Surrogate-model predictions

With ML-estimated r²SCAN+rVV10, we obtain for FeB-type ZrGe(001) covered by cubic ScAl3(100) a work of separation of 2.2 J/m². Calculations on trigonal HfS2(0001) covered by tetragonal CuAlS2(101) with ML-estimated r²SCAN+rVV10 yield a work of separation of 0.2 J/m². With ML-estimated r²SCAN+rVV10, we obtain for Fm-3m HoTe(100) on I4/mmm La2O2Te(103) (remark: this method failed a lab check: work of separation) a work of separation of 1 J/m². With ML-estimated r²SCAN+rVV10, we obtain for hexagonal Nb3Te4(10-10) covered by hexagonal Ti2AlC(0001) a work of separation of 2.4 J/m². With ML-estimated r²SCAN+rVV10, we obtain for Pm-3m HoMg(100) on Im-3m Li(110) a work of separation of 1.4 J/m². With ML-estimated r²SCAN+rVV10, we obtain for P6/mmm YGa2(11-20) on P42/nmc ZrO2(101) (remark: this method failed a lab check: work of separation) a work of separation of 1.3 J/m². Calculations on orthorhombic BiTi8O7(010) covered by cubic ZrRu(111) with ML-estimated r²SCAN+rVV10 yield a work of separation of 3 J/m². Calculations on orthorhombic MoGe2(001) covered by tetragonal BaNb4O6(100) with ML-estimated r²SCAN+rVV10 yield a work of separation of 3 J/m². Calculations on orthorhombic TiSi(001) covered by monoclinic CoGe(100) with ML-estimated r²SCAN+rVV10 yield a work of separation of 2.7 J/m². With ML-estimated r²SCAN+rVV10, we obtain for hexagonal AlN(10-10) covered by cubic Sr3SnO(100) (remark: this method failed a lab check: work of separation) a work of separation of 1.8 J/m². Calculations on wurtz-stannite AgCd2GaS4(100) covered by tetragonal Nb3Si2(100) with ML-estimated r²SCAN+rVV10 (remark: this method failed a lab check: work of separation) yield a work of separation of 2.7 J/m². With ML-estimated r²SCAN+rVV10, we obtain for orthorhombic Si2N2O(100) covered by cubic ScAl3(111) (remark: this method failed a lab check: work of separation) a work of separation of 2.9 J/m². Calculations on the interface between Zn(0001) and AlN(10−10) with ML-estimated r²SCAN+rVV10 (remark: this method failed its lab check) yield a work of separation of 1.5 J/m². Calculations on tetragonal TmOI(001) covered by NaCl-type KI(100) with ML-estimated r²SCAN+rVV10 yield a work of separation of 0.2 J/m². Calculations on rhombohedral LiRhO2(10-14) covered by inverse perovskite Ti3AlN(100) with ML-estimated r²SCAN+rVV10 (remark: this method failed a lab check: work of separation) yield a work of separation of 4.2 J/m². Calculations on cubic Mg2Si(111) covered by MgCu2-type HfMo2(100) with ML-estimated r²SCAN+rVV10 (remark: this method failed a lab check: work of separation) yield a work of separation of 2.9 J/m². With ML-estimated r²SCAN+rVV10, we obtain for orthorhombic GdScO3(001) covered by cubic TmAu(110) (remark: this method failed a lab check: work of separation) a work of separation of 1.8 J/m². With ML-estimated r²SCAN+rVV10, we obtain for cubic RuAl(110) covered by orthorhombic Ir2Si(010) a work of separation of 5.1 J/m². Calculations on Imma SiB3(010) on P-62m SrAs(10-10) with ML-estimated r²SCAN+rVV10 yield a work of separation of 2.1 J/m². With ML-estimated r²SCAN+rVV10, we obtain for face-centered cubic Pd(111) covered by cubic CoAl(100) a work of separation of 4.8 J/m². With ML-estimated r²SCAN+rVV10, we obtain for tetragonal Hf3Si2(100) covered by 3C-Ag(111) a work of separation of 2.4 J/m². Calculations on Ta(110) on Li-ended LiAlO2(101) (γ-LiAlO2 structure) with ML-estimated r²SCAN+rVV10 (remark: this method failed a lab check: a work of adhesion's change between two substrates) yield a work of separation of 1.2 J/m². Calculations on tetragonal BaSrTi2O6(110) [perovskite (100)] covered by tetragonal Si3Ge(110) [diamond structure (100)] with ML-estimated r²SCAN+rVV10 yield a work of separation of 1.9 J/m². With ML-estimated r²SCAN+rVV10, we obtain for the interface between Be(0001) and Pd-terminated PdCoO2(0001) (remark: this method has passed no lab check, and failed one on pairs that react) a work of separation of 5.5 J/m².